crystal; space group; functional; volume-specific absorption cross-section σ_abs/V of a small sphere in H₂O (700–1350 nm) [μm²/μm³]
Mo4LaLi; C2/m, no. 12; ML-DFT-r2SCAN; 3.65